Estimates, from a fitted model

For each compound: ML-estimated enthalpy of formation from the elements [eV/atom]; ML-estimated thermal conductivity λ [W/m·K]; ML-estimated bulk modulus B [gigapascals]; ML-estimated Knoop hardness [GPa]; ML-estimated Debye temperature [kelvins]
Zr$_3$B$_2$: -0.68 23.5 150 14 441
Bi$_4$Ce$_3$Sr$_3$Te$_{15}$: -1.06 0.69 36 1.2 168
As4Cu6O9: -0.95 2.11 42 2.9 271
MnCl$_4$O$_{15}$: -0.27 2.31 17 1.4 258
B$_{66}$Mg: -0.11 48.0 200 38 1383
TeSe$_2$: -0.03 1.59 19 0.9 160
Mn$_6$GdSi$_6$: -0.43 6.5 160 12 615
Si$_6$H$_4$S$_2$: -0.14 9.4 20 3.4 342
SeF$_4$: -1.68 1.28 11 1.1 184
ZnNa$_3$AsO$_5$ (P$\bar{1}$): -1.91 2.24 56 3.4 381
LiIBr2O2: -0.84 0.76 17 1.1 166
Ba$_3$P$_2$: -1.18 0.98 34 2.1 193
Ga$_3$Yb (Pm$\bar{3}$m): -0.47 32.1 69 2.2 258
VCsN$_2$: -0.84 5.9 73 5.4 310
CrTa$_3$: -0.02 24.5 210 7.3 299
SmFO: -4.18 4.87 130 5.7 395